Surrogate-model predictions

{"formula": "wurtzite BeO", "case": "Sr_Be bound to a nearest-neighbour Be vacancy with charge -2", "xc": "ML-predicted r2SCAN", "migration barrier [eV]": 2.39}
{"formula": "Ni", "sg": "Fm-3m", "case": "vacancy-mediated Pt diffusion, fcc, on Ni's site, paired with a vacancy of Ni", "xc": "ML-estimated r2SCAN", "kinetic barrier to long-range diffusion [eV]": 1.43}
{"formula": "rutile GeO2", "case": "Co_i carrying total charge +2", "xc": "ML-estimated HSE06", "migration barrier [eV]": 0.6}
{"formula": "ZnTe", "sg": "F-43m", "case": "interstitial Br atoms carrying total charge -1, zinc-blende", "xc": "ML-estimated r2SCAN", "kinetic barrier to long-range diffusion [eV]": 1}
{"formula": "polar orthorhombic HfO2", "case": "P_O-V_O pair carrying total charge +3", "xc": "surrogate r2SCAN", "migration energy [eV]": 1.58}
{"formula": "C", "sg": "Fd-3m", "case": "Br on C moving with a neighbouring V_C with charge -1, diamond-cubic", "xc": "ML-estimated HSE06", "migration barrier [eV]": 8.69}
{"formula": "SiC", "case": "Mn atom at an interstitial site in the 0 charge state, 3C", "xc": "ML-HSE06", "migration barrier [eV]": 2.11}
{"formula": "ZrO2", "sg": "P42/nmc", "case": "Ge migration by the interstitial mechanism, tetragonal, charge +4", "xc": "ML-estimated r2SCAN", "diffusion barrier [eV]": 2.32}
{"formula": "GaP", "sg": "F-43m", "case": "Y migration by the interstitial mechanism, zinc-blende, charge +3", "xc": "surrogate r2SCAN", "migration barrier [eV]": 1.75}
{"formula": "Cu2O", "sg": "Pn-3m", "case": "Cr interstitial in the 0 charge state, cuprite", "xc": "ML-predicted r2SCAN", "migration energy [eV]": 0.78}
{"formula": "Au", "case": "Au-site Se with an adjacent Au vacancy, fcc", "xc": "surrogate r2SCAN", "hopping barrier for long-range diffusion [eV]": 0.51}
{"formula": "tetragonal SrTiO3", "case": "P_O–V_O complex with charge +1", "xc": "ML-r2SCAN", "kinetic barrier to long-range diffusion [eV]": 1.31}
{"formula": "In2O3", "case": "H_i in charge state +1, bixbyite", "xc": "ML-r2SCAN", "migration barrier [eV]": 0.84}
{"formula": "InP", "case": "H atom at an interstitial site in charge state -1, zinc-blende", "xc": "estimated r2SCAN", "migration enthalpy [eV]": 1.12}
{"formula": "zinc-blende GaAs", "case": "diffusing O interstitials carrying total charge 0", "xc": "surrogate r2SCAN", "migration barrier [eV]": 1.92}
{"formula": "AlAs", "sg": "F-43m", "case": "Nb_int(+5), zinc-blende", "xc": "ML-estimated r2SCAN", "migration enthalpy [eV]": 2.28}